| crystal | theory | remark | result |
|---|---|---|---|
| Ga2AsP(100) [zincblende (110)]/BiFeO3(11-20) junction | ML-r2SCAN+rVV10 with HSE06 band edges | - | ΔEv (Ga2AsP relative to BiFeO3) 2.0 eV |
| LiF(100)/YN(100) junction | ML-r2SCAN+rVV10 with HSE06 band edges | - | ΔEv (LiF relative to YN) -5.8 eV |
| InAs(110)/Si(110) junction | ML-r2SCAN+rVV10 with HSE06 band edges | - | ΔEv (InAs relative to Si) -0.2 eV |
| Cs2TeCl6(110)/CaTe(100) junction | ML-r2SCAN+rVV10 with HSE06 band edges | - | ΔEv (Cs2TeCl6 relative to CaTe) -2.7 eV |
| BaS3(101)/cubic GeTe(100) junction, coincidence cell 2 | ML-r2SCAN+rVV10 with HSE06 band edges | - | ΔEv (BaS3 relative to GeTe) -1.5 eV |
| ThO2(110)/Cu3PSe4(010) junction, coincidence cell 2 | ML-r2SCAN+rVV10 with HSE06 band edges | - | ΔEv (ThO2 relative to Cu3PSe4) -2.1 eV |
| P63/mmc SrIn2P2(0001) on R-3m KNdTe2(10-14) | ML-r2SCAN+rVV10 with HSE06 band edges | 4f levels left out | ΔEv (SrIn2P2 relative to KNdTe2) 0.9 eV |
| BeF2(10-10)/KAgO(110) junction | ML-r2SCAN+rVV10 with HSE06 band edges | - | ΔEv (BeF2 relative to KAgO) -5.4 eV |
| InPS4(100)/Se(10-10) junction | ML-r2SCAN+rVV10 with HSE06 band edges | - | ΔEv (InPS4 relative to Se) -1.5 eV |
| HgF2(100)/AgInSe2(101) junction | ML-r2SCAN+rVV10 with HSE06 band edges | - | ΔEv (HgF2 relative to AgInSe2) -2.0 eV |
| Ba2TiSi2O8(100)/SiC2N4(100) junction, coincidence cell 2 | ML-r2SCAN+rVV10 with HSE06 band edges | - | ΔEv (Ba2TiSi2O8 relative to SiC2N4) -1.2 eV |
| Nd2S3(101)/RbCaF3(110) junction | ML-r2SCAN+rVV10 with HSE06 band edges | 4f levels left out | ΔEv (Nd2S3 relative to RbCaF3) 4.8 eV |
| I-42d ZnGeAs2(110) on I-4 ZnGa2Se4(100) | ML-r2SCAN+rVV10 with HSE06 band edges | - | ΔEv (ZnGeAs2 relative to ZnGa2Se4) 1.2 eV |
| ScN(100)/tetragonal PbTiO3(100) junction, coincidence cell 2 | ML-r2SCAN+rVV10 with HSE06 band edges | - | ΔEv (ScN relative to PbTiO3) 1.3 eV |
| P4/n SrBr2(001) on Pca21 HfO2(100) | ML-r2SCAN+rVV10 with HSE06 band edges | - | ΔEv (SrBr2 relative to HfO2) 1.2 eV |
| RbNdS2(10-14)/GeSb2Te4(0001) junction, coincidence cell 2 | ML-r2SCAN+rVV10 with HSE06 band edges | 4f levels left out | ΔEv (RbNdS2 relative to GeSb2Te4) -0.8 eV |
| InGaO3(0001)/GeSb2Te4(0001) junction | ML-r2SCAN+rVV10 with HSE06 band edges | - | ΔEv (InGaO3 relative to GeSb2Te4) -3.3 eV |
| AlGaAs2(100) [zincblende (110)]/TlInTe2(100) junction | ML-r2SCAN+rVV10 with HSE06 band edges | - | ΔEv (AlGaAs2 relative to TlInTe2) 0.1 eV |
| MgBr2(0001)/PbF2(111) junction | ML-r2SCAN+rVV10 with HSE06 band edges | - | ΔEv (MgBr2 relative to PbF2) -0.5 eV |
| YNbO4(010)/cubic CdS(100) junction | ML-r2SCAN+rVV10 with HSE06 band edges | - | ΔEv (YNbO4 relative to CdS) -2.4 eV |
| Ba2PbO4(110)/MgF2(110) junction | ML-r2SCAN+rVV10 with HSE06 band edges | - | ΔEv (Ba2PbO4 relative to MgF2) 3.7 eV |
| Zr2N2S(0001)/RuAs2(001) junction, coincidence cell 2 | ML-r2SCAN+rVV10 with HSE06 band edges | - | ΔEv (Zr2N2S relative to RuAs2) -0.8 eV |
| CdF2(110)/TiPtGe(100) junction, coincidence cell 3 | ML-r2SCAN+rVV10 with HSE06 band edges | - | ΔEv (CdF2 relative to TiPtGe) -4.7 eV |
| SrY2O4(001)/Si(110) junction, coincidence cell 4 | ML-r2SCAN+rVV10 with HSE06 band edges | - | ΔEv (SrY2O4 relative to Si) -3.4 eV |
| As2Te3(001)/ZnGeO3(0001) junction | ML-r2SCAN+rVV10 with HSE06 band edges | - | ΔEv (As2Te3 relative to ZnGeO3) 2.3 eV |
| RbAgO(110)/cubic GaN(111)A junction | ML-r2SCAN+rVV10 with HSE06 band edges | - | ΔEv (RbAgO relative to GaN) -0.8 eV |
| HgCdTe2(100) [zincblende (110)]/KMnF3(100) junction | ML-r2SCAN+rVV10 with HSE06 band edges | - | ΔEv (HgCdTe2 relative to KMnF3) 1.4 eV |
| Si3Ge(112) [diamond structure (110)]/KHoS2(10-14) junction | ML-r2SCAN+rVV10 with HSE06 band edges | 4f levels left out | ΔEv (Si3Ge relative to KHoS2) 1.9 eV |
| RbLaO2(10-14)/rhombohedral Al2O3(0001) junction | ML-r2SCAN+rVV10 with HSE06 band edges | - | ΔEv (RbLaO2 relative to Al2O3) 1.1 eV |
| P4/nmm LaOCl(001) on P4/nmm NdSF(001), fit 2 | ML-r2SCAN+rVV10 with HSE06 band edges | 4f levels left out | ΔEv (LaOCl relative to NdSF) -1.3 eV |
| Si3Ge(112) [diamond structure (110)]/Ba4Sb2O(001) junction | ML-r2SCAN+rVV10 with HSE06 band edges | - | ΔEv (Si3Ge relative to Ba4Sb2O) 0.1 eV |
| Sc2S3(001)/ScAl3N4(010) [wurtzite (11-20)] junction | ML-r2SCAN+rVV10 with HSE06 band edges | - | ΔEv (Sc2S3 relative to ScAl3N4) 0.6 eV |